Properties predicted by machine learning for known or invented materials (not first-principles results):

amorphous Hf53Zr28Sr19 oxynitride with 41% N was studied in ML-r2SCAN+rVV10 (remark: a learned potential made the glass), where its gravimetric density equals 7.5 g/cm³.
glassy Zr0.32B0.47N0.21 was studied in ML-r²SCAN (remark: a learned potential made the glass), where its gravimetric density equals 5.6 g/cm³.
amorphous As22Sn13Se65 was studied in ML-r2SCAN+rVV10 (remark: a learned potential made the glass), where its gravimetric density equals 4.6 g/cm³.
amorphous In72Mg19Zr9 oxide was studied in ML-r2SCAN+rVV10 (remark: a learned potential made the glass), where its gravimetric density equals 6.2 g/cm³.
glassy Ti0.87Ge0.13O2 was studied in ML-r2SCAN+rVV10 (remark: a learned potential made the glass), where its gravimetric density equals 4.0 g/cm³.
Within ML-r²SCAN, amorphous Ni54Fe37Sr9 (remark: a learned potential made the glass) is found to have a gravimetric density of 7.4 g/cm³.
Within ML-r2SCAN+rVV10, glassy Si0.52Na0.33Ba0.15O1.355 (remark: a learned potential made the glass) is found to have a gravimetric density of 3.1 g/cm³.
Within ML-r2SCAN+rVV10, amorphous Si63B26Ta11 oxide (remark: a learned potential made the glass) is found to have a gravimetric density of 2.8 g/cm³.
Within ML-r2SCAN+rVV10, glassy Ge0.62Si0.21Zn0.17O1.83 (remark: a learned potential made the glass) is found to have a gravimetric density of 3.7 g/cm³.
Within ML-r2SCAN+rVV10, glassy Zr0.53Ti0.27Hf0.2O2 (remark: a learned potential made the glass) is found to have a gravimetric density of 6.0 g/cm³.
Within ML-r2SCAN+rVV10, glassy Ge0.3As0.08Te0.17S0.45 (remark: a learned potential made the glass) is found to have a gravimetric density of 3.7 g/cm³.
glassy Al0.63Li0.37O1.13 was studied in ML-r2SCAN+rVV10 (remark: a learned potential made the glass), where its gravimetric density equals 2.7 g/cm³.
Within ML-r2SCAN+rVV10, amorphous Si58Zn32W10 oxide (remark: a learned potential made the glass) is found to have a gravimetric density of 3.5 g/cm³.
Within ML-r2SCAN+rVV10, glassy In0.61Zn0.26Al0.11Ga0.02O1.37 (remark: a learned potential made the glass) is found to have a gravimetric density of 6.2 g/cm³.
Within ML-r2SCAN+rVV10, glassy Zn0.53Hf0.24Sn0.15In0.08O1.43 (remark: a learned potential made the glass) is found to have a gravimetric density of 7.0 g/cm³.
glassy Ge0.13Sb0.09Te0.68Se0.1 was studied in ML-r2SCAN+rVV10 (remark: a learned potential made the glass), where its gravimetric density equals 5.5 g/cm³.